formula & space group & case & functional & result \\
\hline
SnGe3S4 & Pm & Sn and Ge on each other's sites, charge: 0 & ML-r2SCAN+rVV10 & energy to exchange two nearby atoms 0.08 eV \\
InSi5 & Fmmm & - & ML-r2SCAN & formation energy 0.16 eV/atom \\